Estimates for ideal, clean interfaces

- PrNbO4(22-1) [C2/c] with a Zn2V2O7(110) [C2/m] overlayer: estimated r2SCAN+rVV10 work of separation 1.59 J/m^2
- Ta-terminated TaN(0001) (ε-TaN type) with a Rh(111) overlayer: estimated r2SCAN+rVV10 (remark: this method has passed no lab check, and failed one on pairs that react) work of separation 6.81 J/m^2
- Pnma BaCO3(101) on Pm-3m SrTiO3(100): estimated r2SCAN+rVV10 work of separation 0.97 J/m^2
- orthorhombic perovskite-type LaInO3(010) with a Nb(110) overlayer: estimated r2SCAN+rVV10 (remark: this method failed a lab check: a work of adhesion's change between two substrates) work of separation 3.38 J/m^2
- Nb2GaC(0001) [P63/mmc] with a FeNi3(111) [Pm-3m] overlayer: estimated r2SCAN+rVV10 work of separation 5.2 J/m^2
- rhombohedral oxyfluoride-type YOF(0001) with a Cu3Au(111) overlayer: estimated r2SCAN+rVV10 (remark: this method failed a lab check: a work of adhesion's change between two substrates) work of separation 0.42 J/m^2
- NbN(10-10) [P-6m2] with a NiSi(011) [Pnma] overlayer: estimated r2SCAN+rVV10 work of separation 2.04 J/m^2
- I4/mmm SrGa4(103) on Immm Ti3B4(001): estimated r2SCAN+rVV10 work of separation 2.29 J/m^2
- P63/mmc Tm(0001) on Fm-3m GeTe(100): estimated r2SCAN+rVV10 (remark: this method failed a lab check: work of separation) work of separation 2.51 J/m^2
- SrTe(100) [Fm-3m] with a Ti(10-10) [P63/mmc] overlayer: estimated r2SCAN+rVV10 (remark: this method failed a lab check: work of separation) work of separation 1.41 J/m^2
- InGaP2(112) [P-4m2] [zincblende (110)] with a CuGaS2(101) [I-42d] overlayer: estimated r2SCAN+rVV10 work of separation 0.97 J/m^2
- Co2AlSi2(11-20) [P-3m1] with a Zr5Te4(110) [I4/m] overlayer: estimated r2SCAN+rVV10 work of separation 1.38 J/m^2
- PdSi(101) [Pnma] with a MnPt(001) [P4/mmm] overlayer: estimated r2SCAN+rVV10 work of separation 3.28 J/m^2
- YbIn(100) [Pm-3m] with a Zr3Te(110) [I-4] overlayer: estimated r2SCAN+rVV10 work of separation 2.99 J/m^2
- SrTiO3(110) [Pm-3m] with a MnPd(110) [P4/mmm] overlayer: estimated r2SCAN+rVV10 (remark: this method failed a lab check: work of separation) work of separation 1.34 J/m^2
- NaMgF3(010) [Pnma] with a RbDyS2(10-14) [R-3m] overlayer: estimated r2SCAN+rVV10 work of separation 0.68 J/m^2
- Rb2Te(110) [Fm-3m] with a BaPbO3(001) [Imma] overlayer: estimated r2SCAN+rVV10 work of separation 1.09 J/m^2
- NaBr(110) [Fm-3m] with a RhTe(10-10) [P63/mmc] overlayer: estimated r2SCAN+rVV10 (remark: this method failed a lab check: work of separation) work of separation 0.38 J/m^2
- V3B2(201) [P4/mbm] with a PtSn(10-10) [P63/mmc] overlayer: estimated r2SCAN+rVV10 work of separation 3 J/m^2
- wolframite-type MgWO4(010) with a Sr(001) overlayer: estimated r2SCAN+rVV10 (remark: this method failed a lab check: a work of adhesion's change between two substrates) work of separation 0.88 J/m^2
- P213 CoSi(100) on Im-3m W(100): estimated r2SCAN+rVV10 work of separation 5.18 J/m^2
- GaTe(20-1) [C2/m] with an YZn(110) [Pm-3m] overlayer: estimated r2SCAN+rVV10 (remark: this method failed a lab check: work of separation) work of separation 0.68 J/m^2
- LaP(100) [Fm-3m] with a CdS(110) [F-43m] overlayer: estimated r2SCAN+rVV10 work of separation 0.7 J/m^2
- SrMg2As2(0001) [P-3m1] with a SiO2(100) [P43212] overlayer: estimated r2SCAN+rVV10 work of separation 2.71 J/m^2
- SrSe(100) [Fm-3m] with an ErAs(100) [Fm-3m] overlayer: estimated r2SCAN+rVV10 (remark: this method failed a lab check: work of separation) work of separation 0.53 J/m^2
- CuMnAs(001) [P4/nmm] with an In(110) [I4/mmm] overlayer: estimated r2SCAN+rVV10 work of separation 2.11 J/m^2
- Tb(10-10) [P63/mmc] with a W2B(001) [I4/mcm] overlayer: estimated r2SCAN+rVV10 work of separation 4.08 J/m^2
- P4/mbm YB4(100) on P63mc CdS(0001)A: estimated r2SCAN+rVV10 (remark: this method failed a lab check: work of separation) work of separation 2.06 J/m^2
- YIr2(111) [Fd-3m] with a MgB2(0001) [P6/mmm] overlayer: estimated r2SCAN+rVV10 work of separation 5.15 J/m^2
- wurtzite-type GaN(10−10) with a Ru(0001) overlayer: estimated r2SCAN+rVV10 (remark: this method failed its lab check) work of separation 2.57 J/m^2
- Pm-3m YbHg(110) on Fm-3m Mg2Si(110): estimated r2SCAN+rVV10 (remark: this method failed a lab check: work of separation) work of separation 1.63 J/m^2
- CrB-type YSi(010) with a Ni(001) overlayer: estimated r2SCAN+rVV10 (remark: this method has passed no lab check, and failed one on pairs that react) work of separation 3.19 J/m^2